Estimates, from a fitted model

At room temperature, SmBiTe has an ML-estimated Debye θ of 196 K.

At room temperature, tetragonal Fe$_{1.89}$Co$_{0.72}$Si$_{0.18}$Pt$_{0.21}$P (No. 82) has an ML-estimated in-plane lattice constant of 6.3 Å.

At room temperature, MgNi$_2$O$_8$P$_2$ has an ML-estimated static dielectric constant of 7.2.

At room temperature, Br$_6$Cs$_4$Hg has an ML-estimated band gap of 3.7 eV.

At room temperature, rhombohedral BaTi$_{0.47}$Mn$_{0.53}$O$_3$ (No. 166) has an ML-estimated unit-cell parameter c of 13.8 Å.

At room temperature, Fe2Se3 has an ML-estimated high-frequency dielectric constant of 11.4.

At room temperature, Ag$_3$Bi$_2$I$_9$ has an ML-estimated band gap of 1.8 eV.

At room temperature, BiLiTe$_2$ has an ML-estimated ΔH_f of -0.47 eV per atom.

At room temperature, Co0.875Cu0.375Ge has an ML-estimated electrical resistivity of 48.2 microhm-centimetres.

At room temperature, MoOBr2 has an ML-estimated temperature of fusion of 825 K.

At room temperature, BrN has an ML-estimated refractive index of 2.0.

At room temperature, As$_2$Au$_2$Sr has an ML-estimated electrical resistivity of 84 microhm-centimetres.

At room temperature, GdO$_4$V$_2$ has an ML-estimated band gap of 0.07 eV.

At room temperature, BrRh has an ML-estimated high-frequency dielectric constant of 9.5.

At room temperature, CNiS$_3$ has an ML-estimated refractive index of 2.7.

At room temperature, Co$_4$Si$_3$Ti has an ML-estimated Debye θ of 539 K.